Estimates for ideal, clean interfaces

| crystal | theory | remark | result |
|---|---|---|---|
| Fd-3m Pd13Te3(111) on P63/mmc Al5C3N(0001) | ML-r2SCAN+rVV10 | this method failed a lab check: work of separation | interface separation energy 1.96 J m-2 |
| P6/mmm SrAg5(11-21) on R3c LiNbO3(11-20) | ML-r2SCAN+rVV10 | this method failed a lab check: work of separation | interface separation energy 1.07 J m-2 |
| Ta2Ni (110) (I4/mcm) deposited on B13C2 (0001) (R-3m) | ML-r2SCAN+rVV10 | - | interface separation energy 5.25 J m-2 |
| Mg (0001) (P6_3/mmc) deposited on NbBO4 (100) (I4_1/amd) | ML-r2SCAN+rVV10 | this method failed a lab check: work of separation | interface separation energy 1.73 J m-2 |
| Co (0001)–TiB (101) (FeB type) interface | ML-r2SCAN+rVV10 | this method has passed no lab check, and failed one on pairs that react | work of interfacial separation per unit area 3.85 J m-2 |
| K (110)–TiSi2 (111) (C49 structure) interface | ML-r2SCAN+rVV10 | this method has passed no lab check, and failed one on pairs that react | work of interfacial separation per unit area 1.03 J m-2 |
| Mo3Ga (111) (Pm-3n) deposited on Nb (110) (Im-3m) | ML-r2SCAN+rVV10 | - | interface separation energy 4.55 J m-2 |
| Ti2AlC (0001) (P6_3/mmc) deposited on YCu5 (10-10) (P6/mmm) | ML-r2SCAN+rVV10 | - | interface separation energy 3.56 J m-2 |
| LaB6 (111) (Pm-3m) deposited on SnS (100) (Pnma) | ML-r2SCAN+rVV10 | this method failed a lab check: work of separation | interface separation energy 0.53 J m-2 |
| Ta5Si3 (110) (I4/mcm) deposited on HfS3 (001) (P2_1/m) | ML-r2SCAN+rVV10 | this method failed a lab check: work of separation | interface separation energy 3.11 J m-2 |
| InTe (110) (Fm-3m) deposited on FeAl3Si2 (110) (Pbcn) | ML-r2SCAN+rVV10 | - | interface separation energy 1.21 J m-2 |
| TiSe2 (0001) (P-3m1) deposited on Bi2Te2S (0001) (R-3m) | ML-r2SCAN+rVV10 | this method failed a lab check: work of separation | interface separation energy 0.28 J m-2 |
| P4/mmm CoPt(001) on Cc Cu2SiSe3(010) | ML-r2SCAN+rVV10 | this method failed a lab check: work of separation | interface separation energy 2.75 J m-2 |
| Fm-3m Co(110) on C2/c MgGeO3(11-1) | ML-r2SCAN+rVV10 | this method failed a lab check: work of separation | interface separation energy 1.13 J m-2 |
| P63/mmc Ho(0001) on Fm-3m Rb2PtCl6(111) | ML-r2SCAN+rVV10 | this method failed a lab check: work of separation | interface separation energy 2.08 J m-2 |
| Nb (100) (Im-3m) deposited on BaSnO3 (100) (Pm-3m) | ML-r2SCAN+rVV10 | this method failed a lab check: work of separation | interface separation energy 2.98 J m-2 |
| P-3m1 NiTe2(0001) on Im-3m Ta(100) | ML-r2SCAN+rVV10 | - | interface separation energy 2.89 J m-2 |
| Ti3AlN (110) (Pm-3m) deposited on Pb (100) (Fm-3m) | ML-r2SCAN+rVV10 | - | interface separation energy 2.52 J m-2 |
| TaSb2 (001) (C2/m) deposited on Ru (0001) (P6_3/mmc) | ML-r2SCAN+rVV10 | - | interface separation energy 4.14 J m-2 |
| I4/mcm Fe2B(001) on P-3m1 SrZn2As2(0001) | ML-r2SCAN+rVV10 | this method failed a lab check: work of separation | interface separation energy 2.2 J m-2 |
| Pnma TiSi(110) on P63/mmc Lu(0001) | ML-r2SCAN+rVV10 | - | interface separation energy 2.96 J m-2 |
| P63/mmc Zr(0001) on P6/mmm NdGa2(10-12) | ML-r2SCAN+rVV10 | - | interface separation energy 2.8 J m-2 |
| P213 PtAl(100) on Cmcm NiB(111) | ML-r2SCAN+rVV10 | - | interface separation energy 2.63 J m-2 |
| TaB2 (10-11) (P6/mmm) deposited on YIr2 (110) (Fd-3m) | ML-r2SCAN+rVV10 | - | interface separation energy 3.87 J m-2 |